Approximate values from a learned model for known or invented materials.

- Fm-3m CoO(100) on P63/mmc MoTe2(0001): ML-r²SCAN+rVV10 with HSE06 band edges valence offset (film less substrate) -0.24 eV